ML estimates for known or invented materials.

YNb2Zn [Imma]; ML-r2SCAN, quasi-harmonic to first order; mean linear thermal expansion at 300 K by r2SCAN 9.0 10⁻⁶/K
Rb2ZnSnO4 [C2221]; ML-r2SCAN, quasi-harmonic to first order; mean linear thermal expansion at 300 K by r2SCAN 15.7 10⁻⁶/K
InAl2P3 [Cc]; ML-r²SCAN; mean linear thermal expansion at 300 K 4.0 ppm/K
Ca3SiAuO6 [P1]; ML-r2SCAN, quasi-harmonic to first order; mean linear thermal expansion at 300 K by r2SCAN 11.3 10⁻⁶/K
FrKTe2IrPd [C2/m]; ML-r2SCAN+rVV10, quasi-harmonic to first order; mean linear thermal expansion at 300 K by r2SCAN 20.4 10⁻⁶/K
Ni3Se4 [R-3m]; ML-r2SCAN+rVV10; mean linear thermal expansion at 300 K 11.8 ppm/K
TbGa4Bi3O12 [Pbam]; ML-r2SCAN+rVV10, quasi-harmonic to first order; mean linear thermal expansion at 300 K by r2SCAN 7.3 10⁻⁶/K
C12H6F4 [Cm]; ML-r²SCAN; mean linear thermal expansion at 300 K 23.2 ppm/K
W7Ni2 [P-31m]; ML-r2SCAN, quasi-harmonic to first order; mean linear thermal expansion at 300 K by r2SCAN 5.9 10⁻⁶/K
Nb9La4Ge [I4/mcm]; ML-r2SCAN, quasi-harmonic to first order; mean linear thermal expansion at 300 K by r2SCAN 8.5 10⁻⁶/K
Sc8Nb4In9C3 [P1]; ML-r2SCAN, quasi-harmonic to first order; mean linear thermal expansion at 300 K by r2SCAN 9.9 10⁻⁶/K
LaZr3Si4 [P6_3/mmc]; ML-r2SCAN, quasi-harmonic to first order; mean linear thermal expansion at 300 K by r2SCAN 8.2 10⁻⁶/K
Al2Tl7In7As16 [P4_2]; ML-r2SCAN+rVV10; mean linear thermal expansion at 300 K 6.4 ppm/K
B3AlAs4 [I4/m]; ML-r2SCAN+rVV10; mean linear thermal expansion at 300 K 4.6 ppm/K
AgCd2AlO4 [Pmn2_1]; ML-r2SCAN, quasi-harmonic to first order; mean linear thermal expansion at 300 K by r2SCAN 4.2 10⁻⁶/K
ScRhAs [P-62m]; ML-r²SCAN; mean linear thermal expansion at 300 K 11.7 ppm/K